Q: What does ML-DFT (r2SCAN) give for Zr2Se in Pnma (remark: without LO-TO splitting)?
A: The top optical phonon is 246 cm-1.

Task: estimate the ML-r2SCAN+U result for MnFeNb4O12 in P21 (remark: without LO-TO splitting).
Answer: top optical phonon 864 cm-1

Q: What does ML-r2SCAN+U give for Ca3Cu8O11 in P2/m (remark: without LO-TO splitting)?
A: The top optical phonon is 649 cm-1.

Task: estimate the ML-DFT (r2SCAN) result for Ba3ZnSi8O8N8 in P1 (remark: without LO-TO splitting).
Answer: top optical phonon 1108 cm-1

Task: estimate the ML-r2SCAN+rVV10 result for InSbS3 in Pnma (remark: without LO-TO splitting).
Answer: top optical phonon 333 cm-1

Q: What does ML-r2SCAN+U give for Na2Ca6MnGe3F24 in P2 (remark: without LO-TO splitting)?
A: The top optical phonon is 531 cm-1.

Q: What does ML-DFT (r2SCAN) give for K2NiC2 in P-3m1 (remark: without LO-TO splitting)?
A: The top optical phonon is 1898 cm-1.

Q: What does ML-DFT (r2SCAN) give for titanium tellurite in Ia-3 (remark: without LO-TO splitting)?
A: The top optical phonon is 858 cm-1.

Task: estimate the ML-DFT (r2SCAN) result for LiDySe2 in P-3m1 (remark: without LO-TO splitting).
Answer: top optical phonon 266 cm-1

Task: estimate the ML-r2SCAN+rVV10 result for KNaAgSb in P21/m (remark: without LO-TO splitting).
Answer: top optical phonon 200 cm-1

Q: What does ML-r2SCAN+U give for CoPtSbO6 in C2/c (remark: without LO-TO splitting)?
A: The top optical phonon is 678 cm-1.

Q: What does ML-r2SCAN+U give for CoV3O8 in Iba2 (remark: without LO-TO splitting)?
A: The top optical phonon is 973 cm-1.

Q: What does ML-r2SCAN+rVV10 give for Ba4SnAs2P2 in Pbcm (remark: without LO-TO splitting)?
A: The top optical phonon is 298 cm-1.

Task: estimate the ML-DFT (r2SCAN) result for Cs2AgF4 in Cmce (remark: without LO-TO splitting).
Answer: top optical phonon 418 cm-1

Q: What does ML-r2SCAN+rVV10 give for LaAcTe3 in Pnma (remark: without LO-TO splitting)?
A: The top optical phonon is 157 cm-1.

Q: What does ML-r2SCAN+rVV10 give for ordered Mg0.75Cd0.25Se in Pna21 (remark: without LO-TO splitting)?
A: The top optical phonon is 310 cm-1.